Estimates, from a fitted model

Columns: ML-estimated elastic constant c11 [GPa]; ML-estimated average atomic volume [Å^3]; ML-estimated Young's modulus [gigapascals]; ML-estimated characteristic Debye temperature [K]; ML-estimated enthalpy of formation from the elements [eV/atom]
Mg0.87Li0.13, 60 23 47.5 410 -0.04
Zn0.72Ni0.28, 180 13.3 141 360 -0.22
Ta0.44Nb0.56, 250 18.1 125 250 -0.04
HoSi2Ni2C, 260 13.4 202 410 -0.62
K2SBr6, 23 31 19.8 150 -0.9
Er0.96Ce0.04, 80 31 67 190 -0.08
W0.97Cr0.03, 514 15.7 395 380 -0.01
Mo3P7, 330 14.7 297 630 -0.52